Estimates for ideal, clean interfaces

surrogate r2SCAN+rVV10 run on YZn (111) [Pm-3m] on a Cr2O3 (0001) [R-3c] substrate (remark: this method failed a lab check: work of separation) finished: work of separation per unit area = 4.16 J m-2
surrogate r2SCAN+rVV10 run on Pm-3m TbMg(100) on I41/amd MoB(001) finished: work of separation per unit area = 3.36 J m-2
surrogate r2SCAN+rVV10 run on Sr2Ru3O10 (10-1) [C2/m] on a Mo2B (001) [I4/mcm] substrate finished: work of separation per unit area = 5.41 J m-2
surrogate r2SCAN+rVV10 run on Fm-3m SrS(100) on Fm-3m SrSe(100) finished: work of separation per unit area = 1.1 J m-2
surrogate r2SCAN+rVV10 run on Sn-terminated SrSnO3 (010) (orthorhombic perovskite type) with an Ir (001) overlayer (remark: this method failed a lab check: a work of adhesion's change between two substrates) finished: interface separation energy = 2.39 J m-2
surrogate r2SCAN+rVV10 run on V3B4 (110) [Immm] on a La2O2Te (103) [I4/mmm] substrate (remark: this method failed a lab check: work of separation) finished: work of separation per unit area = 1.36 J m-2
surrogate r2SCAN+rVV10 run on Fm-3m Ir2P(100) on C2/c Cu6Sn5(001) finished: work of separation per unit area = 3.25 J m-2
surrogate r2SCAN+rVV10 run on Pm-3m TiIr3(110) on Pm-3m VTc(111) finished: work of separation per unit area = 6.26 J m-2